Q: What does ML-HSEsol give for CsRhHgSe3 (Cmcm, #63) (remark: without LO-TO splitting)?
A: The maximum zone-center phonon frequency (no LO-TO splitting) is 251 1/cm.

Q: What does ML-DFT (r2SCAN) give for Li2MgGeS4 (I-42m, #121) (remark: without LO-TO splitting)?
A: The maximum zone-center phonon frequency (no LO-TO splitting) is 402 1/cm.

Task: estimate the ML-DFT (r2SCAN) result for NbVO4 (I41md, #109) (remark: without LO-TO splitting).
Answer: maximum zone-center phonon frequency (no LO-TO splitting) 811 1/cm

Q: What does ML-DFT (r2SCAN) give for double perovskite Ca2GaTaO6 (remark: without LO-TO splitting)?
A: The maximum zone-center phonon frequency (no LO-TO splitting) is 821 1/cm.

Q: What does ML-r2SCAN+U give for Cs2SrCu2PtO6 (Pc, #7) (remark: without LO-TO splitting)?
A: The maximum zone-center phonon frequency (no LO-TO splitting) is 659 1/cm.

Task: estimate the ML-DFT (r2SCAN) result for Li3Sr2NbN4 (C2/c, #15) (remark: without LO-TO splitting).
Answer: maximum zone-center phonon frequency (no LO-TO splitting) 823 1/cm

Q: What does ML-DFT (r2SCAN) give for AgIrNi (P-62m, #189) (remark: without LO-TO splitting)?
A: The maximum zone-center phonon frequency (no LO-TO splitting) is 245 1/cm.

Q: What does ML-r2SCAN+rVV10 give for La2Ge3Te6 (Pm, #6) (remark: without LO-TO splitting)?
A: The maximum zone-center phonon frequency (no LO-TO splitting) is 193 1/cm.

Q: What does ML-DFT (r2SCAN) give for LaAuO2 (Pmmm) (remark: without LO-TO splitting)?
A: The maximum zone-center phonon frequency (no LO-TO splitting) is 596 1/cm.

Q: What does ML-r2SCAN+rVV10 give for Pb3Br8Cl4 (P-4m2, #115) (remark: without LO-TO splitting)?
A: The maximum zone-center phonon frequency (no LO-TO splitting) is 245 1/cm.

Q: What does ML-DFT (r2SCAN) give for TaRhZn (I4mm, #107) (remark: without LO-TO splitting)?
A: The maximum zone-center phonon frequency (no LO-TO splitting) is 223 1/cm.

Task: estimate the ML-r2SCAN+rVV10 result for CdBiSbS (R3m, #160) (remark: without LO-TO splitting).
Answer: maximum zone-center phonon frequency (no LO-TO splitting) 249 1/cm

Q: What does ML-r2SCANh give for Cs2BeTiS4 (Fddd, #70) (remark: without LO-TO splitting)?
A: The maximum zone-center phonon frequency (no LO-TO splitting) is 569 1/cm.

Q: What does ML-r2SCAN+U give for AcEu16Np7F48 (P1, #1) (remark: without LO-TO splitting)?
A: The maximum zone-center phonon frequency (no LO-TO splitting) is 408 1/cm.

Q: What does ML-PBEsol+U give for Ba2PtIrO6 (P-3m1) (remark: without LO-TO splitting)?
A: The maximum zone-center phonon frequency (no LO-TO splitting) is 658 1/cm.

Q: What does ML-r2SCAN+U give for SrCaSc2O5 (Pnma, #62) (remark: without LO-TO splitting)?
A: The maximum zone-center phonon frequency (no LO-TO splitting) is 697 1/cm.

Task: estimate the ML-DFT (r2SCAN) result for BaAlBO4 (Pnna, #52) (remark: without LO-TO splitting).
Answer: maximum zone-center phonon frequency (no LO-TO splitting) 1133 1/cm

Q: What does ML-DFT (r2SCAN) give for BeHgSi2As4 (I-4, #82) (remark: without LO-TO splitting)?
A: The maximum zone-center phonon frequency (no LO-TO splitting) is 478 1/cm.

Task: estimate the ML-DFT (r2SCAN) result for Tl2SnSiS4 (C2, #5) (remark: without LO-TO splitting).
Answer: maximum zone-center phonon frequency (no LO-TO splitting) 518 1/cm

Task: estimate the ML-DFT (r2SCAN) result for V3Cu3O (Fd-3m, #227) (remark: without LO-TO splitting).
Answer: maximum zone-center phonon frequency (no LO-TO splitting) 518 1/cm

Q: What does ML-DFT (r2SCAN) give for ordered Hf0.75Zr0.25C (Cmmm, #65) (remark: without LO-TO splitting)?
A: The maximum zone-center phonon frequency (no LO-TO splitting) is 671 1/cm.

Task: estimate the ML-DFT (r2SCAN) result for Pt2MoIn (P4/mmm, #123) (remark: without LO-TO splitting).
Answer: maximum zone-center phonon frequency (no LO-TO splitting) 202 1/cm

Task: estimate the ML-hybrid DFT (HSE06) result for FeAgO2 (R-3m, #166) (remark: without LO-TO splitting).
Answer: maximum zone-center phonon frequency (no LO-TO splitting) 656 1/cm

Task: estimate the ML-r2SCAN+rVV10 result for LiBaLaBr6 (P-31c, #163) (remark: without LO-TO splitting).
Answer: maximum zone-center phonon frequency (no LO-TO splitting) 232 1/cm

Task: estimate the ML-r2SCAN+U result for VCdF5·2H2O (Imma, #74) (remark: without LO-TO splitting).
Answer: maximum zone-center phonon frequency (no LO-TO splitting) 3748 1/cm

Task: estimate the ML-DFT (r2SCAN) result for BiIn2NbO8 (Cmmm) (remark: without LO-TO splitting).
Answer: maximum zone-center phonon frequency (no LO-TO splitting) 768 1/cm

Q: What does ML-DFT (r2SCAN) give for MgTi2CdW2O12 (R3) (remark: without LO-TO splitting)?
A: The maximum zone-center phonon frequency (no LO-TO splitting) is 900 1/cm.

Task: estimate the ML-r2SCAN+rVV10 result for PtS2 (P-3m1, #164) (remark: without LO-TO splitting).
Answer: maximum zone-center phonon frequency (no LO-TO splitting) 350 1/cm

Task: estimate the ML-DFT (r2SCAN) result for BaCa2SiAg2O7 (P21/m, #11) (remark: without LO-TO splitting).
Answer: maximum zone-center phonon frequency (no LO-TO splitting) 893 1/cm

Q: What does ML-r2SCAN+U give for Li2CoCl4 (P2/m) (remark: without LO-TO splitting)?
A: The maximum zone-center phonon frequency (no LO-TO splitting) is 335 1/cm.

Task: estimate the ML-r2SCAN+rVV10 result for YInS3 (P21/c, #14) (remark: without LO-TO splitting).
Answer: maximum zone-center phonon frequency (no LO-TO splitting) 369 1/cm

Task: estimate the ML-DFT (r2SCAN) result for Ga2GeS (I-42d, #122) (remark: without LO-TO splitting).
Answer: maximum zone-center phonon frequency (no LO-TO splitting) 317 1/cm